{"formula": "junction between La₀.₅Y₀.₅Al₀.₅In₀.₅O₃ and LaGa₀.₅Sc₀.₅O₃ on a (001) LaScO₃ substrate", "xc": "an ML model of a dielectric-dependent hybrid+SOC", "remark": "this method failed a lab check", "conduction-band offset (second layer minus the first layer) [eV]": 0.51}
{"formula": "junction between β-Al₀.₂₅In₀.₅Ga₁.₂₅O₃ and β-Al₁.₂₅In₀.₂₅Ga₀.₅O₃ on a (2̄01) β-Ga₂O₃ substrate", "xc": "an ML model of a dielectric-dependent hybrid+SOC", "remark": "this method failed a lab check", "conduction-band offset (second layer minus the first layer) [eV]": 0.80}
{"formula": "Sr0.5Pb0.5Sn0.5Ti0.5O3/Sr0.5Pb0.5HfO3 on PrScO3(001)", "xc": "an ML model of a dielectric-dependent hybrid+SOC", "remark": "this method failed a lab check", "conduction-band offset (second layer minus the first layer) [eV]": 0.48}
{"formula": "junction between Sr₀.₅Ca₀.₅SnO₃ and LaAl₀.₂₅Sc₀.₇₅O₃ on a (001) SrHf₀.₅Ti₀.₅O₃ substrate", "xc": "an ML model of a dielectric-dependent hybrid+SOC", "remark": "this method failed a lab check", "conduction-band offset (second layer minus the first layer) [eV]": 2.44}